compound & space group & case & functional & result \\
\hline
ordered Mg0.5Zn0.5As & P21/c & temperature: 300 & ML-r2SCAN+rVV10 & isotropic average of the lattice thermal conductivity tensor at 300 K without isotopic disorder (phonon Boltzmann equation, r2SCAN meta-GGA) 3.17 W m-1 K-1 \\
FrRbAs3 & Fmmm & temp. 300 K & ML-r2SCAN+rVV10 & isotopically pure lattice thermal conductivity 0.45 W m-1 K-1 \\
ZnNiRh4O8 & R3m & temp. 300 K & ML-r2SCAN+U & isotopically pure lattice thermal conductivity 25.8 W m-1 K-1 \\
Ba3In2Ga18Hg8O41 & I41/amd & temp. 300 K & ML-r²SCAN & isotopically pure lattice thermal conductivity 1.66 W m-1 K-1 \\
Ni3GeO6 & Cmc21 & at 300 K & ML-r²SCAN & isotopically pure lattice thermal conductivity 4.8 W m-1 K-1 \\
K12Hf3Mg2O16 & P-1 & temperature: 300 & ML-r²SCAN & isotropic average of the lattice thermal conductivity tensor at 300 K without isotopic disorder (phonon Boltzmann equation, r2SCAN meta-GGA) 1.17 W m-1 K-1 \\
argyrodite-type Ag8SiS6 & Pna21 & temp. 300 K & ML-r2SCAN+rVV10 & isotopically pure lattice thermal conductivity 0.294 W m-1 K-1 \\
Ca4Sb2Te & Fd-3m & temp. 300 K & ML-r2SCAN+rVV10 & isotopically pure lattice thermal conductivity 2.50 W m-1 K-1 \\
Cu4HfS4 & I-42m & temp. 300 K & ML-r²SCAN & isotopically pure lattice thermal conductivity 2.15 W m-1 K-1 \\
Ca3Sc3Cu5Sb2Te3S10 & Cmcm & - & ML-r2SCAN+rVV10 & isotropic average of the lattice thermal conductivity tensor at 300 K without isotopic disorder (phonon Boltzmann equation, r2SCAN meta-GGA) 1.37 W m-1 K-1 \\
NbTe2Cl2 & P-421m & at 300 K & ML-r2SCAN+rVV10 & isotopically pure lattice thermal conductivity 3.08 W m-1 K-1 \\
Be2GdNbO6 & R3 & temp. 300 K & ML-r²SCAN & isotopically pure lattice thermal conductivity 4.9 W m-1 K-1 \\